Learned estimates of DFT results for possibly hypothetical materials.

| formula | symmetry | theory | result |
|---|---|---|---|
| R-3m Ba2PCl(0001) on F-43m AlAs(100) | - | ML-r2SCAN+rVV10 | interface dipole barrier -0.91 eV |
| FrSSb | C2/m | ML-r2SCAN+rVV10 shifted to the HSE06 gap | limiting efficiency of a 0.5-micrometre-thick solar cell based on the direct absorption spectrum 21.5 % |
| WRuRhPt | Pmmm | ML-DFT-r2SCAN | interband ε2 at 5 eV 9.0 |
| VCo₆Al₅ | Cmmm | ML-DFT-r2SCAN | rms electron group velocity at EF 3.65 ×10⁵ m/s |